Estimates, from a fitted model

For each compound: ML-estimated static dielectric constant ε_s; ML-estimated volume per atom [Å³/atom]
O8Rb2Te2W 15.3 17.5
Bi0.32Y0.68VO4 20.5 13.5
Hf0.25Zr0.25Ti0.235V0.015Sn0.25O2 28.2 11.4
Sr0.4Ba1.6YbNbCe0.018O6.036 34.8 14.7
Ba1.96La0.036NbInCu0.04O6.05 31.1 14.2
Nb3NdO11Sr2 37.2 13.7
Ca0.85Sr0.15MnO3 37.6 10.6
Cu3SO6 (Pa-3) 8.7 11.5
Cs6La2H3Br15 6.8 36
AgTa0.55Nb0.45O3 412 12.2
GaNaS2 9.0 22
Cu3K2O12Se4 7.7 15.0
FeMn5O24S6 7.6 12.4
Cr2Fe0.25Cu0.75Se4 13.8 19.8
AlAs2CsFeH3O10 8.1 12.8
EuMo0.96W0.04O3 25.3 12.7
Ba3Cl2Nd2O5 18.0 21
NbNdS6Zr (#62) 31.4 21
Li3HS2 6.6 16.1
O3Sr2 12.1 15.4
CoGe2O7Pd2 8.4 12.0
LiMg0.93Zn0.07PO4 7.2 10.0
Ca0.64Sr0.36MnO3 36.5 10.7
Sr6Al4Zn3Pt3O18 12.1 12.6